Within ML-r2SCAN meta-GGA, a (10-10)-oriented surface of AcSeF (space group P63/mmc) is found to have a surface energy γ of 0.63 J/m^2.